Estimates from a network trained on simulations for materials that may not exist (not simulated directly).

When amorphous Al49Sb41Sc10 oxide is calculated with ML-r2SCAN (remark: a learned potential made the glass), the formation energy is -2.57 eV/atom.
When amorphous Ti56Sb44 oxide is calculated with ML-r2SCAN (remark: a learned potential made the glass), the formation energy is -2.35 eV/atom.
When amorphous Si51Mg34Al15 oxide is calculated with ML-r2SCAN (remark: a learned potential made the glass), the formation energy is -2.95 eV/atom.
We ran ML-r2SCAN on a-Si0.68Mg0.32O0.929N0.5 (remark: a learned potential made the glass) and found that its formation energy is -2.21 eV/atom.
We ran ML-r2SCAN on amorphous 60.2Al2O3–13Ta2O5–12Sc2O3–14.8SiO2 (mol%) (remark: a learned potential made the glass) and found that its formation energy is -3.15 eV/atom.
We ran ML-r2SCAN on a-Si0.81Mg0.11Sr0.08O1.455N0.237 (remark: a learned potential made the glass) and found that its formation energy is -2.64 eV/atom.
We ran ML-r2SCAN on a-Mg0.53Si0.47O1.033N0.291 (remark: a learned potential made the glass) and found that its formation energy is -2.48 eV/atom.
We ran ML-r2SCAN on amorphous Si63Ta32Y5 oxynitride with 6% N (remark: a learned potential made the glass) and found that its formation energy is -2.82 eV/atom.